Compound, Symmetry, Method, Formation enthalpy [eV/atom]
O16H18Ti2Zn, "P-1, No. 2", ML-r2SCAN+rVV10, -1.52